Estimated by a model fitted to DFT

rutile (titanium dioxide), defect pair of a copper-for-titanium substitution and a zirconium-for-titanium substitution by ML-predicted HSE06 hybrid DFT (remark: shallow levels aren't counted) → double acceptor level (-1/-2) below E_c 2.14 eV
gallium phosphide [F4̄3m, no. 216], interstitial tungsten diffusion, zinc-blende, q = +2 by ML-HSE06 hybrid DFT → migration barrier 1.46 eV
m-hafnium oxide, defect pair of a nitrogen-for-oxygen substitution and iron in an interstitial position by estimated HSE06 hybrid DFT (remark: shallow levels aren't counted) → transition level (+7/+6) above E_v 0.61 eV
carbon [Fd3̄m, no. 227], defect pair of oxygen at a substitutional site and selenium at a substitutional site by ML-predicted HSE06 hybrid DFT → pairing energy (> 0 is attractive) for neutral pair from neutral constituents 5.32 eV
alpha-quartz silica, defect pair of a germanium-for-silicon substitution and carbon in an interstitial position by ML-predicted HSE06 hybrid DFT → pairing energy (> 0 is attractive) for Ge_{Si}[0] + Cᵢ[0] ⇌ (Ge_{Si}–Cᵢ)[0] 0.55 eV
sinoite (disilicon dinitride oxide), defect pair of a potassium-for-silicon substitution and a scandium-for-silicon substitution by estimated HSE06 hybrid DFT → pairing energy (> 0 is attractive) for neutral pair from neutral constituents 1.73 eV
wurtzite gallium nitride [P6₃mc, no. 186], defect pair of a manganese-for-gallium substitution and a zinc-for-gallium substitution by estimated HSE06 hybrid DFT → pairing energy (> 0 is attractive) for Mn_{Ga}[-1] + Zn_{Ga}[-1] ⇌ (Mn_{Ga}–Zn_{Ga})[-2] -0.48 eV
IGZO [P2/m, no. 10], interstitial calcium diffusion, ordered crystalline, q = +2 by estimated HSE06 hybrid DFT → migration barrier 1.12 eV
wurtzite aluminum nitride, defect pair of a gallium-for-aluminum substitution and carbon in an interstitial position by surrogate HSE06 hybrid DFT → pairing energy (> 0 is attractive) for Fermi energy at mid-gap 0.1 eV
MgO [Fm-3m], Ge on Mg's site next to Na on Mg's site by ML-estimated HSE06 hybrid DFT (remark: shallow levels aren't counted) → triple acceptor level (-2/-3) below E_c 0 eV
SiC [F-43m], Au migration by the vacancy mechanism, 3C, on C's site, paired with a vacancy of C, charge +1 by estimated r2SCAN meta-GGA → migration barrier 4.7 eV
ZnTe [F-43m], Fe on Zn's site next to Fe on Zn's site by ML-HSE06 hybrid DFT → pairing energy (> 0 is attractive) for neutral pair from neutral constituents 0.14 eV